Rough figures, taken from calculations and perturbed at random

| Formula | Symmetry | Case | Functional | Remark | Result |
|---|---|---|---|---|---|
| h-BN | - | Mg at a B site beside B replacing a N atom | approximate HSE06 | - | ε(+1/0) measured down from the conduction band edge 2.59 eV |
| β-Si3N4 | - | Hf substituting for Si next to Si replacing a N atom | approximate HSE06 | - | charge transition level (0/-1) below the conduction band minimum 2.47 eV |
| 4H-SiC | - | single C vacancy in the first coordination shell of Ge substituting for Si | approximate HSE06 | - | transition level below conduction band (0/-1) 0.3 eV |
| monoclinic ZrO2 | P21/c | Al_Zr substitution paired with a Ge_Zr substitution | approximate HSE06 | the host may rearrange around Al_Zr–Ge_Zr(+1) | +1/0 thermodynamic level below the CBM 4.32 eV |
| fluorite CaF2 | - | vacancy on the Ca site next to a V_F vacancy | approximate HSE06 | - | depth of the -1/-2 level below the CBM 0.2 eV |
| hexagonal La2O3 | - | C_La substitution | approximate HSE06 | C_La(-3) can rearrange into a lower defect; C_La can rearrange into a lower defect; the host may rearrange around C_La(-4); the host may rearrange around C_La(-3) | -3/-4 level below the conduction band minimum 1.02 eV |
| β-Ga2O3 | - | F on O's site next to N on O's site | approximate HSE06 | F_O–N_O(+4) may not be converged | energy of the +4/+2 transition below the conduction band bottom 3.26 eV |
| ZB GaAs | - | one Te atom in place of a host As atom next to the Si-on-Ga substitution | approximate HSE06 | - | E_C − ε(+2/0) 0.45 eV |